Rough figures, taken from calculations and perturbed at random

approximate HSE06 run on θ-Al2O3, Mg_Al substitutional defect immediately neighbouring the O monovacancy finished: binding energy of the neutral pair = 3.38 eV
approximate HSE06 run on α-quartz SiO2, nearest-neighbor pair of a Sn_Si substitution and carbon substituting for silicon (remark: the host may rearrange around C_Si–Sn_Si(-2)) finished: binding energy of the complex formed via C_Si(0) + Sn_Si(-1) + e⁻ → C_Si–Sn_Si(-2) = 2.85 eV
approximate HSE06 run on 4H-SiC, H_i(-1) finished: diffusion barrier (within the (0 0 1) plane) = 2.85 eV
approximate HSE06 run on monoclinic HfO2, nearest-neighbour pair of the Sr_Hf substitutional defect and Zr on the Hf sublattice (remark: the host may rearrange around Sr_Hf–Zr_Hf(+1)) finished: E(+1/0) − E_VBM = 0.84 eV